# Surrogate-model predictions (not first-principles results)

At the ML-HSE06 hybrid DFT level, BaCuF5 (space group C2/c) shows an electronic polarizability of 9.4 Å³ per formula unit. According to ML-HSE06 hybrid DFT, RbCu2NbTe4 (space group Ama2) has an electronic polarizability of 39.0 Å³ per formula unit. According to ML-HSE06 hybrid DFT, ZnAs₂S₄ (space group No. 1) has an electronic polarizability of 25.1 Å³ per formula unit. According to ML-HSE06 hybrid DFT, LaBiO₃ (space group No. 161) has an electronic polarizability of 11.4 Å³ per formula unit. According to ML-HSE06 hybrid DFT, LaLiP₄O₁₂ (space group No. 15) has an electronic polarizability of 18.9 Å³ per formula unit. According to ML-HSE06 hybrid DFT, SrOF (space group No. 12) has an electronic polarizability of 4.88 Å³ per formula unit. At the ML-HSE06 hybrid DFT level, ScLi₃F₆ (space group No. 14) shows an electronic polarizability of 6.54 Å³ per formula unit. At the ML-HSE06 hybrid DFT level, Ho₃GdSe₄Cl₃O₁₂F (space group No. 5) shows an electronic polarizability of 37.6 Å³ per formula unit. According to ML-HSE06 hybrid DFT, V₂USb₂O₁₃ (space group No. 4) has an electronic polarizability of 31.7 Å³ per formula unit. According to ML-HSE06 hybrid DFT, Ga₁₂O₁₃ (space group No. 1) has an electronic polarizability of 41.1 Å³ per formula unit. According to ML-r2SCAN meta-GGA, Ti₂Hf₂Ca₃BaO₁₂ (space group No. 2) has an electronic polarizability of 33.7 Å³ per formula unit. According to ML-r2SCAN meta-GGA, HfS₂O₈ (space group No. 62) has an electronic polarizability of 12.7 Å³ per formula unit.